# Output of a DFT surrogate for real and hypothetical materials

trigonal Zr15WC16(10-11) (No. 164) / ML-r2SCAN meta-GGA / surface energy γ: 2.61 J m-2
monoclinic Ta5Ti2(11-1) (No. 6) / ML-r²SCAN+rVV10 / surface energy γ: 2.74 J m-2
Cr5Pb4 (Pnma), (110) surface / ML-r2SCAN meta-GGA / surface energy γ: 0.58 J m-2
TlMg2AsS4 (I-42m), (110) surface / ML-r²SCAN+rVV10 / surface energy γ: 0.47 J m-2
orthorhombic ScZrSi4(013) (No. 38) / ML-r2SCAN meta-GGA / surface energy γ: 1.51 J m-2
Ba4CdHgTe6 (Pnma), (013) surface / ML-r2SCAN meta-GGA / surface energy γ: 0.36 J m-2
orthorhombic WSn(010) (No. 62) / ML-r2SCAN meta-GGA / surface energy γ: 1.01 J m-2
tetragonal Zr2Cu(101) / ML-r2SCAN meta-GGA / surface energy γ: 1.99 J m-2
Ca3HfRh4 (P4/mmm), (111) surface / ML-r2SCAN meta-GGA / surface energy γ: 1.32 J m-2
hexagonal Sb2O2Te(10-14) (No. 186) / ML-r²SCAN+rVV10 / surface energy γ: 0.28 J m-2
InW2B6 (P6/mmm), (30-32) surface / ML-r2SCAN meta-GGA / surface energy γ: 1.32 J m-2
tetragonal Mg4ZnCdAs4(001) (No. 99) / ML-r2SCAN meta-GGA / surface energy γ: 0.49 J m-2
hexagonal Ba2ReIn2Mg3(11-20) (No. 187) / ML-r²SCAN+rVV10 / surface energy γ: 0.71 J m-2
hexagonal Zn3N(30-31) (No. 194) / ML-r2SCAN meta-GGA / surface energy γ: 0.70 J m-2
triclinic Hg7Ti32MoSe24(10-1) (No. 1) / ML-r²SCAN+rVV10 / surface energy γ: 0.89 J m-2
Zr5Fe2Pd (I4/mcm), (101) surface / ML-DFT (PBEsol) / surface energy γ: 1.91 J m-2
orthorhombic U2Pt3Si3(112) (No. 47) / ML-r2SCAN meta-GGA / surface energy γ: 1.40 J m-2
orthorhombic La2Ni7P4(120) (No. 31) / ML-r2SCAN meta-GGA / surface energy γ: 1.35 J m-2
NiGeSnS (Pca21), (010) surface / ML-r2SCAN meta-GGA / surface energy γ: 0.44 J m-2
hexagonal Li3Hf2GaF14(11-20) (No. 186) / ML-r2SCAN meta-GGA / surface energy γ: 0.50 J m-2
orthorhombic SrCaZnSbP(100) (No. 36) / ML-r2SCAN meta-GGA / surface energy γ: 0.84 J m-2
Pt4AlTe4Br3 (P-3m1), (10-11) surface / ML-r²SCAN+rVV10 / surface energy γ: 0.44 J m-2
orthorhombic Ba3La2Sb4(010) (No. 20) / ML-r2SCAN meta-GGA / surface energy γ: 0.57 J m-2
triclinic SrCo3As2(010) (No. 2) / ML-r2SCAN meta-GGA / surface energy γ: 0.87 J m-2
cubic GdZnAl3(111) (No. 221) / ML-r²SCAN+rVV10 / surface energy γ: 1.22 J m-2
tetragonal NbPt9Ga2(100) (No. 123) / ML-r2SCAN meta-GGA / surface energy γ: 2.00 J m-2
tetragonal cobalt distannide (CoSn2) (No. 140), (101) slab / ML-r²SCAN+rVV10 / surface energy γ: 0.91 J m-2
CrTi2N3 (Immm), (130) surface / ML-DFT (PBEsol) / surface energy γ: 1.45 J m-2
orthorhombic Ac3GaSe6(021) (No. 36) / ML-r²SCAN+rVV10 / surface energy γ: 0.62 J m-2
hexagonal Zr5FeBi3(10-10) (No. 189) / ML-r2SCAN meta-GGA / surface energy γ: 0.89 J m-2
bilayer manganite Sr2NdMn2O7(101) / ML-r2SCAN meta-GGA / surface energy γ: 1.26 J m-2
rhombohedral Nb3Zn4Cu4Rh(0001) (No. 160) / ML-r2SCAN meta-GGA / surface energy γ: 1.70 J m-2